Machine-learning estimates, not calculations

ML-estimated r2SCAN+rVV10 run on KZnF3(100) [Pm-3m]/KMgF3(100) [Pm-3m] interface finished: interface separation energy = 1.4 J/m2
ML-estimated r2SCAN+rVV10 run on I41/amd CaCrO4(110) on Fm-3m K2Pt(111) finished: interface separation energy = 0.5 J/m2
ML-estimated r2SCAN+rVV10 run on YPd3(100) [Pm-3m]/Pd13Te3(100) [Fd-3m] interface finished: interface separation energy = 3.3 J/m2
ML-estimated r2SCAN+rVV10 run on film of Ir(111) on rhombohedral trifluoride-structured AlF3(01−12) (remark: this method failed a lab check: a work of adhesion's change between two substrates) finished: work of interfacial separation per unit area = 0.3 J/m2
ML-estimated r2SCAN+rVV10 run on Cmmm BiTi8O7(010) on Fm-3m TaN(100) finished: interface separation energy = 2.2 J/m2
ML-estimated r2SCAN+rVV10 run on YSi(010) [Cmcm]/Si(110) [Fd-3m] interface (remark: this method failed a lab check: work of separation) finished: interface separation energy = 2.2 J/m2
ML-estimated r2SCAN+rVV10 run on PtSn(10-10) [P63/mmc]/MoN(10-10) [P63mc] interface finished: interface separation energy = 1.7 J/m2
ML-estimated r2SCAN+rVV10 run on TiN(100) [Fm-3m]/Pb(111) [Fm-3m] interface finished: interface separation energy = 0.8 J/m2
ML-estimated r2SCAN+rVV10 run on I41/a HfGeO4(112) on I41/amd YPO4(100) finished: interface separation energy = 1.7 J/m2
ML-estimated r2SCAN+rVV10 run on Pd5B2(100) [C2/c]/ZrS3(001) [P21/m] interface (remark: this method failed a lab check: work of separation) finished: interface separation energy = 1.1 J/m2
ML-estimated r2SCAN+rVV10 run on Fddd RuAl2(001) on R-3m RbHoSe2(10-14) finished: interface separation energy = 1 J/m2
ML-estimated r2SCAN+rVV10 run on film of Ni(001) on zircon-structured HfSiO4(100) (remark: this method failed a lab check: a work of adhesion's change between two substrates) finished: work of interfacial separation per unit area = 1.3 J/m2